Every entry in this file is a machine-learned estimate of what the listed functional would return, not a calculated or measured result. Some random noise has been added.

The estimated r²SCAN relaxed separation work for the Co(0001)/BaO(001) stack with Cl impurities at 9.2e14 cm⁻² between the layers (remark: not checked against measurements) is about 0.6 J/m^2.
Modelling Ru(0001) bonded to LiAlO₂(100) with B at 0.60 monolayer coverage in between (remark: this method failed a lab check: a work of adhesion's change between two substrates) with estimated r2SCAN+rVV10, one finds that the relaxed film-substrate work of separation is 1.1 J/m^2.
System: an interface holding C at 12.5 atoms per nm² between Al(001) and rutile-structured TiO₂(110) (remark: this method failed a lab check: a work of adhesion's change between two substrates); functional: estimated r2SCAN+rVV10; relaxed separation work (lower of the values for leaving the impurity on the film or on the substrate): 1.29 J/m^2.
With exchange and correlation described by estimated r2SCAN+rVV10, the relaxed work of separation for Sb(0001) on Sr-terminated SrMoO₃(001) with 7.2e14 atoms/cm² of C where the two meet (remark: this method has passed no lab check, and failed one on pairs that react) is 0.61 J/m^2.
The entry for W(110) on Ta-terminated tungsten carbide-structured TaN(0001) with 11.4 atoms of H per square nanometre between them (remark: not checked against measurements) records the estimated r²SCAN relaxed separation work (lower of the values for leaving the impurity on the film or on the substrate) as 4.0 J/m^2.
Method: estimated r²SCAN; property: relaxed work of separation (impurity left on the energetically preferred surface); structure: the Os(0001)/PbF₂(110) junction incorporating O at 3/4 monolayer coverage (remark: not checked against measurements); value: 0.10 J/m^2.
